Learned estimates of DFT results (not calculations).

compound  symmetry  theory  elastic constant C13 [GPa]
Sm3TaN4  Cmmm, no. 65  ML-r2SCAN  111
Fe6Sn  R-3m  ML-r2SCAN  81
Sc4MnHf3  P4/mmm  ML-r2SCAN  59
Li3SmBr6  R-3, no. 148  ML-r2SCAN+rVV10  14
TaMo3  I4/mmm, no. 139  ML-r2SCAN  160
SrTi2MnAs2O9  P1, no. 1  ML-r2SCAN+U  40
SrMg2AsGe  I4mm, no. 107  ML-r2SCAN  29
ScCr2S6  C2/m, no. 12  ML-r2SCAN+rVV10  33
SbPTe  P1, no. 1  ML-r2SCAN+rVV10  12
Sr4MgGa14Cu  P-4m2, no. 115  ML-r2SCAN  37
SrLa2RhO6  P21/c, no. 14  ML-r2SCAN  91
Sc2As5  Pmmn  ML-r2SCAN  49